Surrogate-model predictions

| formula | theory | remark | W_sep [J m⁻²] |
|---|---|---|---|
| film of Bi₄Se₃(0001) [R3̄m] on LiCl(100) [Fm3̄m] | ML-estimated r2SCAN+rVV10 | this method failed a lab check: work of separation | 0.25 |
| film of ZnWO₄(010) [P2/c] on Ca₂Si(100) [Pnma] | ML-estimated r2SCAN+rVV10 | - | 1.13 |